{"compound": "La2Sn5 on SiGe(001)", "method": "ML-r2SCAN with HSE06 band edges", "remark": "this method failed a lab check", "electron Schottky barrier [eV]": 0.49}